ML estimates for real and hypothetical materials (not simulated directly):

ML-r²SCAN gives Rh3 Y1 Zr2 (space group P4/mmm) a reflectance (450 nm) of 38.0 %.

ML-r²SCAN predicts that Bi2 Co1 Ni9 (space group P4/mmm) has a reflectance (450 nm) of 59.5 %.